Machine-learning estimates, not calculations

ML-estimated HSE06 predicts that the nearest-neighbour pair of interstitial N and the Cu-on-Zr substitution in monoclinic ZrO2 (space group P21/c) has a binding energy (positive if they attract) (Fermi level at the conduction band's bottom) of -0.68 eV. ML-predicted r2SCAN gives Ge_Zn with a neighbouring V_Zn with charge 0 in ZnO (space group P63mc) (wurtzite) a migration energy of 1.74 eV. ML-predicted r2SCAN predicts that Zr atom at an interstitial site [0] in zinc-blende ZnTe has a hopping barrier for long-range diffusion of 1.26 eV. surrogate HSE06 gives a complex of C at a Si site and an extra, interstitial Cr atom in zinc-blende SiGe (an ordered alloy) a neutral complex dissociation energy of 0.4 eV. ML-predicted HSE06 gives a N_i interstitial beside a P atom occupying an O site in monoclinic HfO2 a binding energy of the -2 complex of 0.26 eV. ML-estimated HSE06 gives the 1NN complex of a vacancy left by a missing Si atom with Zr at a site normally held by Si in orthorhombic Si2N2O (remark: shallow levels aren't counted) a transition level above valence band (0/-1) of 2.45 eV. ML-predicted HSE06 gives the Cu_i defect as a nearest neighbour of the Ga monovacancy in wurtzite GaN a reaction energy gain for v_Ga(-1) + Cu_i(+1) → v_Ga–Cu_i(0) of 3.58 eV. estimated HSE06 predicts that Sn on Sc's site next to Zr on Sc's site in cubic Sc2O3 (space group Ia-3) has a binding energy of the pair in charge state 0 of 0.41 eV. ML-estimated HSE06 predicts that sulfur on the oxygen site paired with a Ti_In substitution in bixbyite In2O3 (space group Ia-3) (remark: shallow levels aren't counted) has a transition level for +7/+5 relative to the VBM of 0.53 eV. estimated HSE06 gives Sr(Zn) diffusing via V(Zn), q = -2 in zinc-blende ZnS a migration energy of 1.77 eV. ML-HSE06 predicts that Nb on the Mo site paired with substitutional Ta on the Mo sublattice in 2H-MoS2 (space group P63/mmc) has a binding energy of the pair in charge state -2 of -0.58 eV. ML-predicted HSE06 gives Br on O's site next to F on O's site in α-quartz SiO2 (remark: shallow levels aren't counted) a location of ε(+2/0) above the valence band edge of 3.68 eV. ML-predicted HSE06 gives Mn atom at an interstitial site in the 0 charge state in In0.5Ga0.5As, with In and Ga in alternate (001) planes (the real alloy is mostly random) a migration barrier of 0.33 eV. estimated HSE06 gives the interstitial Se atom [-2] in MgO (rock-salt) a rate-limiting migration barrier of 1.8 eV. ML-HSE06 gives substitutional Ti on the Al sublattice paired with an extra, interstitial Fe atom in rhombohedral LaAlO3 (remark: shallow levels aren't counted) a transition level for +1/0 relative to the VBM of 4.07 eV. surrogate HSE06 predicts that diffusing W interstitials carrying total charge +1 in ZnSe (space group F-43m) (zinc-blende) has a migration barrier of 1.05 eV. ML-HSE06 gives Zn on Y's site next to Zr on Y's site in cubic Y2O3 (space group Ia-3) (remark: shallow levels aren't counted) a ε(0/-2) above the valence band maximum of 5.12 eV. estimated HSE06 gives the nearest-neighbour pair of a single As atom replacing Cu and the C-on-O substitution in cuprite (Cu2O) a binding energy (positive if they attract) (As_Cu(+1) + C_O(-1) → As_Cu–C_O(0)) of 2.34 eV. estimated HSE06 gives a nearest-neighbor pair of a C_i interstitial and Si substituting for Al in wurtzite AlN (space group P63mc) a binding energy (positive if they attract) (Si_Al(+1) + C_i(+4) → Si_Al–C_i(+5)) of -2.39 eV. surrogate r2SCAN predicts that the interstitial N atom with charge +1 in HfSiO4 (zircon-type) has a kinetic barrier to long-range diffusion of 2.03 eV. surrogate r2SCAN predicts that interstitial Au in the +1 charge state in orthorhombic YF3 has an activation energy for migration of 1.18 eV. ML-predicted HSE06 gives the first-neighbour pair formed by Zn substituting for C and Li at a site normally held by C in diamond (C) a binding energy associated with Li_C(+1) + Zn_C(0) → Li_C–Zn_C(+1) of 6.71 eV. ML-predicted HSE06 gives Ba at a site normally held by Sn and the O_i defect on neighbouring sites in litharge-type SnO a stabilization energy of the pair in Ba_Sn(0) + O_i(-2) → Ba_Sn–O_i(-2) of 0.53 eV. ML-predicted r2SCAN predicts that O_Si + V_Si complex, q = -1 in 3C-SiC has a kinetic barrier to long-range diffusion of 5.88 eV. surrogate r2SCAN gives P migration by the vacancy mechanism in Al2O3 (space group C2/m) (θ-phase, on O's site, paired with a vacancy of O, charge +1) a migration barrier of 2.81 eV. estimated HSE06 predicts that the Ti_Hf-W_Hf pair in HfZrO4 (space group Pc) (an ordered alloy) (remark: shallow levels aren't counted) has a +3/+2 thermodynamic level (from VBM) of 0.3 eV. estimated r2SCAN gives Ta_i with charge +1 in GaP (space group F-43m) (zinc-blende) a migration barrier of 1.41 eV. estimated HSE06 gives an interstitial Mn atom with a vacant Ge site as its nearest neighbour in α-quartz GeO2 a binding energy (Fermi level at the host's own trapped hole's level) of 1.75 eV. ML-estimated HSE06 predicts that the Cu_Si-O_i pair in silicon has a pair binding energy at total charge 0 of 0.61 eV. surrogate HSE06 predicts that the Mg_La-Mo_La pair in hexagonal La2O3 has an association energy for Mg_La(-1) + Mo_La(+3) → Mg_La–Mo_La(+2) of 0.73 eV. ML-predicted HSE06 predicts that the In-on-Sn substitution immediately neighbouring In on the Sn sublattice in rutile SnO2 has a neutral-state association energy of 0.73 eV. surrogate HSE06 predicts that a nearest-neighbor pair of a Na interstitial and Mn on the Ga site in monoclinic Ga2O3 (remark: shallow levels aren't counted) has a transition level above valence band (+3/+2) of 0.21 eV.